crystal & functional & remark & electron barrier [eV] \\
\hline
InSe monolayer/Os(0001) interface & ML-r2SCAN+rVV10 with HSE06 band edges & this method failed a lab check & 0.7 \\
PtS2 monolayer/TaS2 interface & ML-r2SCAN+rVV10 with HSE06 band edges & this method failed a lab check & 1.7 \\
arsenene monolayer/Cu3Au(111) interface & ML-r2SCAN+rVV10 with HSE06 band edges & this method failed a lab check & 0.7 \\
SnS monolayer/TiTe2 interface & ML-r2SCAN+rVV10 with HSE06 band edges & this method failed a lab check & 1.7 \\
GeS monolayer/Pd(110) interface & ML-r2SCAN+rVV10 with HSE06 band edges & this method failed a lab check & 1.1 \\
PtTe2 monolayer/Os(10-10) interface & ML-r2SCAN+rVV10 with HSE06 band edges & this method failed a lab check & 1.1 \\
MoSSe monolayer (S side down)/As(01-12) interface & ML-r2SCAN+rVV10 with HSE06 band edges & this method failed a lab check & 0.3 \\
SnSe monolayer/TiSe2 interface & ML-r2SCAN+rVV10 with HSE06 band edges & this method failed a lab check & 1.5 \\
MoSi2N4 monolayer/TiC(100) interface & ML-r2SCAN+rVV10 with HSE06 band edges & this method failed a lab check & 0.8 \\
GaSe monolayer/W(111) interface & ML-r2SCAN+rVV10 with HSE06 band edges & this method failed a lab check & 1.6 \\
monolayer BiOI on W(100) & ML-r2SCAN+rVV10 with HSE06 band edges & this method failed a lab check & -0.7 \\
monolayer Sb2Te3 on TiTe2 & ML-r2SCAN+rVV10 with HSE06 band edges & this method failed a lab check & 0.4 \\
SnS2 monolayer/Pb(111) interface & ML-r2SCAN+rVV10 with HSE06 band edges & this method failed a lab check & 0.2 \\
InSe monolayer/HfN(100) interface & ML-r2SCAN+rVV10 with HSE06 band edges & this method failed a lab check & 0.4 \\
monolayer InSe on Tl(0001) & ML-r2SCAN+rVV10 with HSE06 band edges & this method failed a lab check & 0.0 \\
monolayer BiOCl on NiAl(110) & ML-r2SCAN+rVV10 with HSE06 band edges & this method failed a lab check & 0.0 \\
monolayer PtTe2 on Sn(101) & ML-r2SCAN+rVV10 with HSE06 band edges & this method failed a lab check & 0.7 \\
monolayer TiS3 on NbSe2 & ML-r2SCAN+rVV10 with HSE06 band edges & this method failed a lab check & 0.8 \\
WSi2N4 monolayer/Cu(110) interface & ML-r2SCAN+rVV10 with HSE06 band edges & this method failed a lab check & 0.5 \\
monolayer arsenene on Ni(111) & ML-r2SCAN+rVV10 with HSE06 band edges & this method failed a lab check & 0.9 \\
monolayer phosphorene on Cu(110) & ML-r2SCAN+rVV10 with HSE06 band edges & this method failed a lab check & 0.4 \\
TiS3 monolayer/Bi(0001) interface & ML-r2SCAN+rVV10 with HSE06 band edges & this method failed a lab check & 0.2 \\
α-In2Se3 monolayer (octahedral In down)/Ir(111) interface & ML-r2SCAN+rVV10 with HSE06 band edges & this method failed a lab check & -0.3 \\
monolayer PtSe2 on Os(10-10) & ML-r2SCAN+rVV10 with HSE06 band edges & this method failed a lab check & 1.3 \\